Estimates for ideal, clean interfaces

Crystal, Theory, Remark, W_sep [J m-2]
P63/mmc NbSe2(0001)/Cmmm Ta5B6(111) interface, ML-r²SCAN+rVV10, -, 1.7
Fm-3m Ag(100) on Fdd2 Ba3P4(110), ML-r²SCAN+rVV10, this method failed a lab check: work of separation, 1
R-3c LaCuO3(11-20)/Imm2 Cu2SnTe3(010) interface, ML-r²SCAN+rVV10, -, 0.8
Fm-3m NdSb(100)/Pm-3m ThTe(111) interface, ML-r²SCAN+rVV10, -, 1.3
Pm-3m SrMg(100)/R-3m KNdTe2(10-14) interface, ML-r²SCAN+rVV10, this method failed a lab check: work of separation, 0.7
Pnma YCuS2(001)/P4/mmm K2PdCl4(100) interface, ML-r²SCAN+rVV10, -, 0.3
Fm-3m Co(100)/I4/mcm Fe2B(101) interface, ML-r²SCAN+rVV10, -, 4.7
I4/mmm Ca4P2O(001)/P42/mnm ZnF2(100) interface, ML-r²SCAN+rVV10, -, 1.4
Pm-3m KHgF3(110) on F-43m SiC(110), ML-r²SCAN+rVV10, -, 3.8
P6/mmm AlB2(10-12)/I41/amd Sn(100) interface, ML-r²SCAN+rVV10, -, 1.3
I-42m Cu2ZnSiTe4(001)/R-3m CuRhO2(01-12) interface, ML-r²SCAN+rVV10, -, 0.9
CoAl(110)–tetragonal zirconia-structured ZrO2(101) interface, ML-r²SCAN+rVV10, this method failed a lab check: a work of adhesion's change between two substrates, 1.3
F-43m CdS(110) on Fm-3m LiH(100), ML-r²SCAN+rVV10, -, 0.4
P21/m Nb2Se3(10-1)/P63/mmc V2GaC(0001) interface, ML-r²SCAN+rVV10, -, 2.5
P63/mmc Re(0001)/I4/m Ta4N5(001) interface, ML-r²SCAN+rVV10, -, 3
Pm-3m LuMg(110) on P4/mmm FePt(001), ML-r²SCAN+rVV10, -, 4
P6/mmm LaCu2(0001) on Fd-3m Bi2Ir2O7(111), ML-r²SCAN+rVV10, -, 4.1
P6/mmm AlB2(0001) on P-3m1 MgCl2(0001), ML-r²SCAN+rVV10, this method failed a lab check: work of separation, 0.3
Pnma GeS(001)/Cmcm CaPtO3(110) interface, ML-r²SCAN+rVV10, -, 1.8
Cmcm YGe(001)/P63/mmc GaS(0001) interface, ML-r²SCAN+rVV10, this method failed a lab check: work of separation, 0.6
Pnma TiB(001)/I41/amd WB(001) interface, ML-r²SCAN+rVV10, -, 5.4
I4/mmm In(101)/F-43m ScPtSb(110) interface, ML-r²SCAN+rVV10, this method failed a lab check: work of separation, 1.4
P4/mmm MnPd(001) on Pm-3m TbMg(100), ML-r²SCAN+rVV10, -, 2.9
Pnma Ni2Si(100)/P21/m Zn3Mo2O9(001) interface, ML-r²SCAN+rVV10, this method failed a lab check: work of separation, 1.5